Values estimated by a neural network for real and hypothetical materials (not first-principles results):

compound, space group, theory, result
amorphous As69Y24Al7 oxynitride with 31% N, -, an ML model of a learned potential, density 4.46 g/cm³
Te₈Ir₂₄ZnGa₁₅(110), "Pmm2, orthorhombic", ML-r2SCAN meta-GGA, surface energy 1.06 J/m²